# Output of a DFT surrogate for materials that may not exist (not first-principles results)

formula; space group; functional; electron band mass [m₀]
AcAlZnTe4; I4cm; ML-r2SCAN+rVV10; 0.4
NaZn2AlO4; Pmn21; ML-DFT (r2SCAN); 0.3
C9H16ClNO5; Imma; ML-r2SCAN+rVV10; 7
InNb3Br8; Cmce; ML-DFT (r2SCAN); 9